Estimated by a model fitted to DFT

Calculations on a monoclinic TaS3(10-1)/rhombohedral CdCl2(0001) stack with surrogate r2SCAN+rVV10 (remark: this method failed a lab check: work of separation) yield a work of separation of 0.17 J/m².
Calculations on a NaCl-type InTe(100)/α-Tl(10-10) stack with surrogate r2SCAN+rVV10 yield a work of separation of 0.7 J/m².
With surrogate r2SCAN+rVV10, we obtain for Sb(0001) deposited on BaO(001) (rock salt structure) (remark: this method failed a lab check: a work of adhesion's change between two substrates) a work of separation of 0.37 J/m².
Calculations on a face-centered cubic Pt(110)/monoclinic Pd7Se2(001) stack with surrogate r2SCAN+rVV10 yield a work of separation of 3.24 J/m².
With surrogate r2SCAN+rVV10, we obtain for Fm-3m Cu(111) on P42/mnm SnO2(110) (remark: this method failed a lab check: work of separation) a work of separation of 1.71 J/m².
With surrogate r2SCAN+rVV10, we obtain for a hexagonal AuSn(10-10)/stannite-type Ag2ZnSnS4(001) stack (remark: this method failed a lab check: work of separation) a work of separation of 0.87 J/m².
Calculations on a tetragonal PtS(101)/rhombohedral RbTbSe2(0001) stack with surrogate r2SCAN+rVV10 yield a work of separation of 0.41 J/m².
Calculations on an orthorhombic PtGe2(101)/cubic RbF(100) stack with surrogate r2SCAN+rVV10 (remark: this method failed a lab check: work of separation) yield a work of separation of 0.45 J/m².
Calculations on a body-centered cubic W(110)/monoclinic SrAl4O7(001) stack with surrogate r2SCAN+rVV10 (remark: this method failed a lab check: work of separation) yield a work of separation of 2.34 J/m².
Calculations on a cubic Co2MnSi(110)/tetragonal ZnSnP2(110) stack with surrogate r2SCAN+rVV10 (remark: this method failed a lab check: work of separation) yield a work of separation of 2.43 J/m².
With surrogate r2SCAN+rVV10, we obtain for a tetragonal Nb3Si2(100)/tetragonal Nb4N5(001) stack a work of separation of 3.22 J/m².
With surrogate r2SCAN+rVV10, we obtain for Al(001) deposited on Ga-terminated Ti2GaC(0001) (211 MAX structure) (remark: this method has passed no lab check, and failed one on pairs that react) a work of separation of 2.2 J/m².
With surrogate r2SCAN+rVV10, we obtain for C2/m BaBiO3(010) on Fm-3m PbSe(110) a work of separation of 0.78 J/m².
Calculations on a tetragonal Ba2HfS4(001)/monoclinic ScTaO4(010) stack with surrogate r2SCAN+rVV10 yield a work of separation of 1.22 J/m².
Calculations on a cubic ZrMo2(110)/monoclinic BiVO4(010) stack with surrogate r2SCAN+rVV10 (remark: this method failed a lab check: work of separation) yield a work of separation of 2.69 J/m².
Calculations on Fd-3m ZnGa2O4(100) on I-42d CuAlTe2(001) with surrogate r2SCAN+rVV10 yield a work of separation of 2.32 J/m².